Output of a DFT surrogate for possibly hypothetical materials (not calculations).

- (001) GaZn2CuSe4 surface (space group #121), from the bulk band edges: ML-HSE VBM depth below vacuum 5.5 eV
- (100) GeSi11C12 surface (space group #6), from the bulk band edges: ML-r²SCAN VBM depth below vacuum 6.0 eV
- Ba2HoRuO6 (space group P21/c), (010) surface, from the bulk band edges: ML-HSE (remark: 4f levels left out) VBM depth below vacuum 6.3 eV
- Mg2V3O8 (space group C2/m), (20-1) surface, from the bulk band edges: ML-r²SCAN VBM depth below vacuum 5.8 eV
- Rb3ReO5 (space group P21), (10-1) surface, from the bulk band edges: ML-HSE VBM depth below vacuum 4.9 eV
- (10-1) CuGe2Br6 surface (space group #14), from the bulk band edges: ML-HSE VBM depth below vacuum 6.9 eV
- (001) IrBa2O5 surface (space group #62), from the bulk band edges: ML-HSE VBM depth below vacuum 4.4 eV
- (001) Ni2Cu3Dy4GeO13 surface (space group #85), from the bulk band edges: ML-r2SCAN+U (remark: 4f levels left out) VBM depth below vacuum 5.7 eV
- (-111) GaNb2LiBa2K2S8 surface (space group #1), from the bulk band edges: ML-r2SCAN+rVV10 VBM depth below vacuum 3.8 eV
- (041) Ga2Ca5Sb6 surface (space group #55), from the bulk band edges: ML-HSE VBM depth below vacuum 4.1 eV
- (311) FeAs3O6 surface (space group #36), from the bulk band edges: ML-HSE VBM depth below vacuum 6.9 eV
- (010) Cd2In5Si2BiO16 surface (space group #23), from the bulk band edges: ML-r²SCAN VBM depth below vacuum 7.3 eV
- (001) LiGe2B surface (space group #137), from the bulk band edges: ML-HSE VBM depth below vacuum 4.2 eV
- (100) Na2OsO7 surface (space group #4), from the bulk band edges: ML-r²SCAN VBM depth below vacuum 6.2 eV
- (001) ZrSrN2 surface (space group #129), from the bulk band edges: ML-r²SCAN VBM depth below vacuum 2.7 eV
- (010) ScVO4·H2O surface (space group #2), from the bulk band edges: ML-r²SCAN VBM depth below vacuum 7.7 eV